Machine-learning estimates, not calculations

With ML-predicted HSE06 hybrid DFT, we obtain for C(i)–F(O) in monoclinic HfO2 (P21/c, #14) (remark: shallow levels aren't counted) a transition level above valence band (-2/-3) of 5.32 eV.
Calculations on Sn(Si)–Ag(C) in 4H-SiC with ML-estimated HSE06 hybrid DFT (remark: shallow levels aren't counted) yield a transition level above valence band (+1/0) of 0.92 eV.
With surrogate HSE06 hybrid DFT, we obtain for F(i)–In(Mg) in rock-salt MgO (remark: shallow levels aren't counted) a transition level above valence band (+1/0) of 0.62 eV.
Calculations on Ti(Al)–Sn(Al) in wurtzite AlN with surrogate HSE06 hybrid DFT (remark: shallow levels aren't counted) yield a transition level above valence band (+2/+1) of 2.94 eV.
Calculations on Nb migration by the vacancy mechanism in ZrO2 (P42/nmc) (tetragonal, on Zr's site, paired with a vacancy of Zr, charge -3) with ML-HSE06 hybrid DFT yield a migration barrier of 3.46 eV.
With estimated HSE06 hybrid DFT, we obtain for Re hopping between interstitial positions in corundum Al2O3 (R-3c, #167) (charge state 0) a migration barrier of 2.09 eV.
With surrogate HSE06 hybrid DFT, we obtain for K(i)–Al(Ga) in wurtzite GaN (P63mc, #186) a binding energy (positive if they attract) (Fermi level at mid-gap) of 0.05 eV.
With ML-estimated r2SCAN meta-GGA, we obtain for Sc hopping between interstitial positions in α-quartz SiO2 (P3221, #154) (charge state +1) a migration barrier of 0.48 eV.
Calculations on Au hopping between interstitial positions in diamond-cubic Si (Fd-3m, #227) (charge state -1) with ML-predicted HSE06 hybrid DFT yield a migration barrier of 0.67 eV.
With estimated HSE06 hybrid DFT, we obtain for Vac(O)–La(Hf) in Hf1 O4 Si1 (I41/amd, #141) a binding energy (positive if they attract) (Fermi level at the valence band's top) of 0.47 eV.
Calculations on P(O)–N(O) in ordered Hf0.5Zr0.5O2 (Pc, #7) (compositionally ordered alloy) with ML-predicted HSE06 hybrid DFT yield a binding energy (positive if they attract) (N_O(-1) + P_O(+1) → N_O–P_O(0)) of 1.25 eV.
With surrogate HSE06 hybrid DFT, we obtain for Cl(i)–Vac(N) in hexagonal BN a binding energy (positive if they attract) (between neutral defects) of 4.3 eV.
Calculations on Mo on Ga's site next to S on O's site in β-Ga2O3 (C2/m) with ML-HSE06 hybrid DFT (remark: shallow levels aren't counted) yield a transition level above valence band (+5/+3) of 0.88 eV.
With surrogate HSE06 hybrid DFT, we obtain for In(Ge)–F(O) in α-quartz GeO2 (P3121, #152) a binding energy (positive if they attract) (F_O(+1) + In_Ge(-1) → F_O–In_Ge(0)) of 1.63 eV.
Calculations on Br migration by the vacancy mechanism in Ge (Fd-3m) (diamond-cubic, on Ge's site, paired with a vacancy of Ge, charge 0) with ML-estimated HSE06 hybrid DFT yield a migration barrier of 1.26 eV.
Calculations on Mo(In)–Al(In) in bixbyite In2O3 (Ia-3, #206) with ML-estimated HSE06 hybrid DFT (remark: shallow levels aren't counted) yield a transition level above valence band (+2/+1) of 2.43 eV.